Estimates for ideal, clean interfaces

{"compound": "P63/mmc C(0001) on I-42d CuGaS2(110)", "method": "surrogate r²SCAN+rVV10", "remark": "this method failed a lab check: work of separation", "work of separation [J/m2]": 0.26}
{"compound": "tetragonal CdSnAs2(110)/SiC(110) [F-43m] junction", "method": "surrogate r²SCAN+rVV10", "work of separation [J/m2]": 1.77}
{"compound": "tetragonal Pt3Ge(101)/monoclinic NbTe2(10-1) junction", "method": "surrogate r²SCAN+rVV10", "work of separation [J/m2]": 1.2}
{"compound": "hexagonal Ti(10-11)/rhombohedral NaInS2(10-14) junction", "method": "surrogate r²SCAN+rVV10", "remark": "this method failed a lab check: work of separation", "work of separation [J/m2]": 2.83}